Compound, Space group, Method, Result
ZnGaBTeSe3, P1, ML-r2SCAN+rVV10 and r2SCAN, "maximum e31,f of a clamped film 0.143 C/m²"
C16H20Se2, C2221, ML-hybrid DFT (HSE06), predicted energy gap including spin-orbit interaction 4.33 eV
Cr2Ir intermetallic, I4/mcm, ML-DFT (r2SCAN), quasi-static Q_LSPR (−ε1/ε2) at 633 nm 0.04
Ca4B6O13, I-43m, ML-r2SCAN+U shifted to the HSE06 gap, refractive index extrapolated to infinite wavelength 1.64
yttrium ruthenium boride YRu3B2, P6/mmm, ML-DFT (r2SCAN), imaginary part of the interband dielectric function at 1.5 eV 23.2
Ni(111)/rock salt-structured TiC(110) interface, -, ML-r2SCAN+rVV10, metal–substrate distance 1.48 Å
H5AlCl8, I-4, ML-r2SCAN shifted to the HSE06 gap, predicted absorption edge offset above Eg 0.119 eV
barium vanadium oxide Ba3V2O7, I4/mmm, ML-PBEsol+U, highest longitudinal-optic (LO) polar mode frequency 668 cm⁻¹